Properties predicted by machine learning for materials that may not exist:

## Pd(111) coating on Al2O3(100) (β-gallia type)
ML-r2SCAN+rVV10 with HSE06 band edges results
Schottky barrier Φn: 3.3 eV

## Pt(111) on PbF2(110) (fluorite structure)
ML-r2SCAN+rVV10 with HSE06 band edges results
Schottky barrier Φn: 3.3 eV

## Cu3Au(111) coating on olivine-structured Mg2SiO4(100)
ML-r2SCAN+rVV10 with HSE06 band edges results
Schottky barrier Φn: 3.7 eV

## Ir(001) coating on BN(0001) (layered boron nitride type)
ML-r2SCAN+rVV10 with HSE06 band edges results
Schottky barrier Φn: 4.1 eV

## Pd(111) coating on C(001) (diamond type)
ML-r2SCAN+rVV10 with HSE06 band edges results
Schottky barrier Φn: 4.4 eV

## CuPd(110) coating on andalusite-structured Al2SiO5(101)
ML-r2SCAN+rVV10 with HSE06 band edges results
Schottky barrier Φn: 3.2 eV

## AgMg(110) on SiO2(001) (α-cristobalite structure)
ML-r2SCAN+rVV10 with HSE06 band edges results
Schottky barrier Φn: 2.7 eV

## Mo(110) on CaCO3(10−14) (calcite structure)
ML-r2SCAN+rVV10 with HSE06 band edges results
Schottky barrier Φn: 3.0 eV

## CuAu(101) coating on HfO2(210) (polar orthorhombic hafnia type)
ML-r2SCAN+rVV10 with HSE06 band edges results
Schottky barrier Φn: 3.0 eV

## Co(0001) coating on orthorhombic perovskite-structured YAlO3(100)
ML-r2SCAN+rVV10 with HSE06 band edges results
Schottky barrier Φn: 3.3 eV

## CuPd(110) on MgCO3(10−14) (calcite structure)
ML-r2SCAN+rVV10 with HSE06 band edges results
Schottky barrier Φn: 3.0 eV

## Ni(111) coating on calcite-structured CaCO3(10−14)
ML-r2SCAN+rVV10 with HSE06 band edges results
Schottky barrier Φn: 3.7 eV

## Sn(100) coating on bixbyite-structured Y2O3(110)
ML-r2SCAN+rVV10 with HSE06 band edges results
Schottky barrier Φn: 2.1 eV

## Tl(0001) coating on GeO2(0001) (quartz type)
ML-r2SCAN+rVV10 with HSE06 band edges results
Schottky barrier Φn: 0.2 eV

## Al(111) on Sr-ended SrHfO3(010) (orthorhombic perovskite structure)
ML-r2SCAN+rVV10 with HSE06 band edges results
Schottky barrier Φn: 1.4 eV

## Pt3Sn(111) coating on SiC(10−10) (4H type)
ML-r2SCAN+rVV10 with HSE06 band edges results
Schottky barrier Φn: 1.9 eV

## CoAl(110) coating on fluorite-structured SrF2(110)
ML-r2SCAN+rVV10 with HSE06 band edges results
Schottky barrier Φn: 3.4 eV

## Pt(001) coating on delafossite-structured CuAlO2(01−12)
ML-r2SCAN+rVV10 with HSE06 band edges results
Schottky barrier Φn: 2.2 eV

## Ni(111) coating on rutile-structured SnO2(101)
ML-r2SCAN+rVV10 with HSE06 band edges results
Schottky barrier Φn: 0.1 eV

## Ir(001) coating on scheelite-structured BaWO4(001)
ML-r2SCAN+rVV10 with HSE06 band edges results
Schottky barrier Φn: 2.5 eV

## Fe(110) coating on X2 oxyorthosilicate-structured Y2SiO5(−111)
ML-r2SCAN+rVV10 with HSE06 band edges results
Schottky barrier Φn: 2.7 eV

## CuZn(110) on WO3(−101) (monoclinic tungsten trioxide structure)
ML-r2SCAN+rVV10 with HSE06 band edges results
Schottky barrier Φn: 0.0 eV

## Ag(001) coating on orthorhombic perovskite-structured YAlO3(001)
ML-r2SCAN+rVV10 with HSE06 band edges results
Schottky barrier Φn: 3.5 eV

## Ta(110) coating on matlockite-structured BiOCl(001)
ML-r2SCAN+rVV10 with HSE06 band edges results
Schottky barrier Φn: -0.1 eV